1. amorphous Mg57Si43 oxynitride with 12% N: ML-DFT (r2SCAN) (remark: a learned potential made the glass) formation energy -2.7 eV/atom
2. amorphous yttrium aluminum silicon oxynitride (Y0.41Al0.3Si0.29O0.722N0.615): ML-DFT (r2SCAN) (remark: a learned potential made the glass) static dielectric constant 14
3. indium platinum gold selenide In7Pt3Au35Se9 (space group P-4m2, No. 115): ML-DFT (r2SCAN) energy of formation -0.2 eV/atom
4. K4MnNbW2O12 (space group P1, No. 1): ML-DFT (r2SCAN) bulk modulus 113 GPa
5. Tl2MnHf2S6 (space group C2/m): ML-DFT (r2SCAN) estimated band gap 1.4 eV
6. barium strontium hafnium oxide BaSrHf3O8 (space group P-3m1, No. 164): ML-DD-r2SCANH with spin-orbit coupling estimated band gap 6.5 eV
7. calcium metasilicate (CaSiO3) (space group P21/c, No. 14), N substitutional on O (N_{O}), in the growth environment that most promotes this defect: ML-r2SCAN with HSE06 band edges (remark: further charges may be stable) formation energy with Fermi level in mid gap 1.7 eV
8. Hf5Te4(110) [I4/m]/Ge(110) [Fd-3m]: ML-r2SCAN+rVV10 with HSE06 band edges (remark: this method failed a lab check) electron barrier 0.8 eV